Output of a DFT surrogate for real and hypothetical materials:

Calculations on Y2Tc2Se7 (Fd-3m, No. 227) with ML-r²SCAN yield a rigidity modulus of 40 GPa.